Estimated by a model fitted to DFT

Q: What does ML-estimated r2SCAN+rVV10 give for I41md TaAs(103) on P63/mmc YSF(0001) (remark: this method failed a lab check: work of separation)?
A: The work of separation per unit area is 0.6 J m-2.

Task: estimate the ML-estimated r2SCAN+rVV10 result for Nb3Se4 (10-10) (P6_3/m) on Pb2OClF (001) (Cmme) (remark: this method failed a lab check: work of separation).
Answer: work of separation per unit area 0.78 J m-2

Q: What does ML-estimated r2SCAN+rVV10 give for LiI (110) (Fm-3m) on SiO2 (100) (P4_12_12)?
A: The work of separation per unit area is 1.21 J m-2.

Q: What does ML-estimated r2SCAN+rVV10 give for CrB4 (100) (Pnnm) on SrBi2Ta2O9 (100) (Cmc2_1) (remark: this method failed a lab check: work of separation)?
A: The work of separation per unit area is 3.03 J m-2.

Q: What does ML-estimated r2SCAN+rVV10 give for F-43m InP(111)B on R-3m KLaTe2(0001)?
A: The work of separation per unit area is 0.45 J m-2.

Q: What does ML-estimated r2SCAN+rVV10 give for Ti3AlN (100) (Pm-3m) on Bi (0001) (R-3m)?
A: The work of separation per unit area is 1.06 J m-2.

Task: estimate the ML-estimated r2SCAN+rVV10 result for TaIr3 (100) (Pm-3m) on RhSi (100) (P2_13).
Answer: work of separation per unit area 4.16 J m-2

Q: What does ML-estimated r2SCAN+rVV10 give for P-3m1 SiTe2(0001) on P-4m2 Si3Ge(210) [diamond structure (310)] (remark: this method failed a lab check: work of separation)?
A: The work of separation per unit area is 1.2 J m-2.

Task: estimate the ML-estimated r2SCAN+rVV10 result for Fdd2 Y3Ge5(001) on Fd-3m ZnRh2O4(110) (remark: this method failed a lab check: work of separation).
Answer: work of separation per unit area 3.79 J m-2

Task: estimate the ML-estimated r2SCAN+rVV10 result for ScGe (010) (Cmcm) on Ti8C5 (01-12) (R-3m).
Answer: work of separation per unit area 2.21 J m-2

Task: estimate the ML-estimated r2SCAN+rVV10 result for Ag (111) (Fm-3m) on CsICl2 (01-12) (R-3m) (remark: this method failed a lab check: work of separation).
Answer: work of separation per unit area 0.4 J m-2

Q: What does ML-estimated r2SCAN+rVV10 give for ScAl3 (111) (Pm-3m) on HfSe2 (0001) (P-3m1) (remark: this method failed a lab check: work of separation)?
A: The work of separation per unit area is 0.6 J m-2.

Task: estimate the ML-estimated r2SCAN+rVV10 result for the Mg (0001)/NiSi (210) interface (remark: this method has passed no lab check, and failed one on pairs that react).
Answer: interface separation energy 2.2 J m-2

Q: What does ML-estimated r2SCAN+rVV10 give for Nb2B3 (111) (Cmcm) on SrCaSn (001) (Pnma) (remark: this method failed a lab check: work of separation)?
A: The work of separation per unit area is 1.78 J m-2.

Q: What does ML-estimated r2SCAN+rVV10 give for Fm-3m AcH2(111) on P63/mmc Ta2GaC(0001)?
A: The work of separation per unit area is 2.42 J m-2.

Task: estimate the ML-estimated r2SCAN+rVV10 result for Nb (100) (Im-3m) on V2C (010) (Pbcn).
Answer: work of separation per unit area 4.57 J m-2

Task: estimate the ML-estimated r2SCAN+rVV10 result for HoHg (111) (Pm-3m) on YNiSb (110) (F-43m) (remark: this method failed a lab check: work of separation).
Answer: work of separation per unit area 2.18 J m-2

Q: What does ML-estimated r2SCAN+rVV10 give for Fe4N (100) (Pm-3m) on CuPN2 (110) (I-42d) (remark: this method failed a lab check: work of separation)?
A: The work of separation per unit area is 3.28 J m-2.

Task: estimate the ML-estimated r2SCAN+rVV10 result for PrMg (100) (Pm-3m) on Ni3S2 (10-11) (R32).
Answer: work of separation per unit area 2.97 J m-2

Q: What does ML-estimated r2SCAN+rVV10 give for SrHfO3 (101) (Pnma) on CsCl (100) (Pm-3m)?
A: The work of separation per unit area is 0.69 J m-2.

Q: What does ML-estimated r2SCAN+rVV10 give for LaRh (010) (Cmcm) on Xe (110) (Fm-3m) (remark: this method failed a lab check: work of separation)?
A: The work of separation per unit area is 0.16 J m-2.

Task: estimate the ML-estimated r2SCAN+rVV10 result for the CuPd (110)/TiO2-terminated BaTiO3 (001) interface (remark: this method failed a lab check: a work of adhesion's change between two substrates).
Answer: interface separation energy 1.42 J m-2

Task: estimate the ML-estimated r2SCAN+rVV10 result for the CuPd (110)/MgTiO3 (10−14) interface (remark: this method failed a lab check: a work of adhesion's change between two substrates).
Answer: interface separation energy 1.1 J m-2

Q: What does ML-estimated r2SCAN+rVV10 give for Cmc21 BaMgF4(010) on Ama2 Sr2SnS4(010)?
A: The work of separation per unit area is 0.65 J m-2.